Crystal; Symmetry; Theory; Remark; Result
tetragonal CuAu(001)/tetragonal BaSrTi₂O₆(110) [perovskite (100)] Schottky contact; -; ML-r2SCAN+rVV10 with HSE06 band edges; this method failed a lab check; barrier height ΦBn 0.2 eV
LaMg₃InP₄; P2/m; ML-r2SCAN+rVV10; -; ΔEf -0.9 eV atom⁻¹
NiZn on a Si(111) substrate, with interfacial H; -; ML-r²SCAN; -; interfacial energy 0.2 J/m²
Sc₄TiO₈; C2/m; ML-r²SCAN; -; static εr 34
a-SiO₂/a-HfO₂ interface with Be–Mg oxide interlayer (cation ratio 50:50); -; ML-r²SCAN; "a learned potential made the glass; this method failed a lab check; the HfO2 is largely crystalline"; ΔVt -0.15 V
Ta₂V₆Si₁₈Mo; C2/m; ML-r²SCAN; -; ΔEf -0.4 eV atom⁻¹
Li₃HfAg₃Br₂O₄; F-43m; ML-r²SCAN; -; valence-band hole effective mass 2.1 m_0
Zr solute in Al at 400 K; -; ML-r²SCAN; -; grain-boundary segregation free energy ΔG_seg -0.5 eV